Surrogate-model predictions for possibly hypothetical materials (not simulated directly).

- C8H14B12Pb2 (space group P2_1/c): ML-r²SCAN+rVV10 second-order elastic constant C12 12 GPa
- MgGaGe2Ru16Pb2 (space group P63/mmc): ML-r2SCAN second-order elastic constant C12 163 GPa
- Pd4Au2CN (space group P-3m1): ML-r2SCAN second-order elastic constant C12 143 GPa
- HfNbCSb (space group P-6m2): ML-r2SCAN second-order elastic constant C12 116 GPa
- ZrZn3B2 (zirconium zinc boride) (space group P6/mmm): ML-r2SCAN second-order elastic constant C12 84 GPa
- Ba-Ca-Fe-Pd compound Ba2Ca3Fe10Pd45 (space group P4/mmm): ML-r2SCAN second-order elastic constant C12 119 GPa
- Mg-Co-Pd compound Mg2Co2Pd (space group Immm): ML-r2SCAN second-order elastic constant C12 88 GPa
- Pd6Pt2Ge (space group Fm-3m): ML-r2SCAN second-order elastic constant C12 184 GPa